Surrogate-model predictions for known or invented materials.

ML-DFT (r2SCAN) run on PrRePO (P-1) finished: Young's modulus = 148 GPa
ML-r2SCAN+rVV10 run on holmium tritelluride (HoTe3) (Cmcm) finished: Young's modulus = 65 GPa
ML-DFT (r2SCAN) run on CaZr(PO4)2 (C2/m) finished: Young's modulus = 111 GPa
ML-DFT (r2SCAN) run on LaScSn6 (P2/m) finished: Young's modulus = 65 GPa
ML-DFT (r2SCAN) run on ZrAgZn (P-6m2) finished: Young's modulus = 118 GPa
ML-DFT (r2SCAN) run on Pd12Ag3Al (P4/mmm) finished: Young's modulus = 122 GPa
ML-r2SCAN+rVV10 run on Sr4CIr2 (I4/mmm) finished: Young's modulus = 68 GPa
ML-r2SCAN+rVV10 run on CoPSe3 (C2/m) finished: Young's modulus = 51 GPa
ML-DFT (r2SCAN) run on Sr10Y2In3Sn15Rh20 (P-4m2) finished: Young's modulus = 85 GPa
ML-DFT (r2SCAN) run on CaPb3Se4 (Pm) finished: Young's modulus = 50 GPa
ML-DFT (r2SCAN) run on SrLaSiB4Rh6 (I-4) finished: Young's modulus = 193 GPa
ML-DFT (r2SCAN) run on Y3As2S (Immm) finished: Young's modulus = 145 GPa